Machine-learning estimates, not calculations

When PtTe (0001) [R-3m] deposited on V (100) [Im-3m] is calculated with ML-estimated r2SCAN+rVV10, the work of separation is 2.2 J/m². We ran ML-estimated r2SCAN+rVV10 on Pm-3m Pd3Sn(100) on I-4 Zr3Te(100) and found that its work of separation is 3.6 J/m². When CuMnAs (001) [P4/nmm] deposited on Ru (0001) [P63/mmc] is calculated with ML-estimated r2SCAN+rVV10, the work of separation is 4.1 J/m². We ran ML-estimated r2SCAN+rVV10 on InSb (110) [F-43m] deposited on HfSe3 (001) [P21/m] and found that its work of separation is 0.2 J/m². When P212121 KAs(001) on Fm-3m CaTe(100) is calculated with ML-estimated r2SCAN+rVV10, the work of separation is 0.4 J/m². We ran ML-estimated r2SCAN+rVV10 on P-3m1 ZrTe2(0001) on Fm-3m Co2FeAl(111) and found that its work of separation is 2.2 J/m². We ran ML-estimated r2SCAN+rVV10 on NbC (100) [Fm-3m] deposited on Rb2SnCl6 (100) [Fm-3m] (remark: this method failed a lab check: work of separation) and found that its work of separation is 0.3 J/m². When GaF3 (0001) [R-3c] deposited on SiO2 (101) [I-42d] is calculated with ML-estimated r2SCAN+rVV10, the work of separation is 1.4 J/m². When C2/m Nb2Se(001) on P-3m1 HfTe2(0001) is calculated with ML-estimated r2SCAN+rVV10, the work of separation is 0.6 J/m². When Tc (0001) [P63/mmc] deposited on ScTe (10-11) [P63/mmc] is calculated with ML-estimated r2SCAN+rVV10, the work of separation is 3 J/m². When Pbam Y4C5(010) on P63/mmc Li3P(10-10) is calculated with ML-estimated r2SCAN+rVV10 (remark: this method failed a lab check: work of separation), the work of separation is 1.3 J/m². We ran ML-estimated r2SCAN+rVV10 on Ti (10-10) [P63/mmc] deposited on NdHg (110) [Pm-3m] and found that its work of separation is 2.8 J/m². We ran ML-estimated r2SCAN+rVV10 on TbHg (100) [Pm-3m] deposited on NdS (100) [Fm-3m] and found that its work of separation is 1.9 J/m². When Cr3C2 (101) [Pnma] deposited on BaMoO3 (110) [Pm-3m] is calculated with ML-estimated r2SCAN+rVV10, the work of separation is 2.5 J/m². When NiB (010) [Cmcm] deposited on Au2O3 (010) [Fdd2] is calculated with ML-estimated r2SCAN+rVV10 (remark: this method failed a lab check: work of separation), the work of separation is 2.1 J/m². We ran ML-estimated r2SCAN+rVV10 on Sn (100) bonded to rock salt-structured ZrC (110) (remark: this method has passed no lab check, and failed one on pairs that react) and found that its work of separation is 2.7 J/m².